A fitted model's guesses for known or invented materials (not simulated directly)

Calculations on Ti5WMn4 (space group P4/mmm) with ML-r²SCAN yield a Debye velocity of 2.7 km/s.